Estimates, from a fitted model

ML-estimated melting point T_m [kelvin]:
Co2Cu3I6Br4 620
Sm2CCl2 1500
CsCdI3 710
SrAs2 1300
Sc2Be17 1900
IrI4 710
TlCl3 440
KCOF 580
Li3AsO3 1000
ScPd2 1700
EuSn4 880
Al3Ga3H2S10 1000
La2Pb 1700
KMgBr3 790
Na2FeSnS4 1100
CsO3 570
ReBr3 580
As5Sn11 620
BrPt4Sb 1200
SeCl3 300
RbLaFeClO6 1100
NaAs 860
Eu2H3Cl 1100
GeCl2 420
Tb26Al8Ge9 1700
NdMg13 910
GeIN 940
TiRh2Sn 2000
Sr2Ni(BS3)2 1300
Y2Tm (Imma) 1600
Ho26Os8Ga9 1500
CaTi5 1500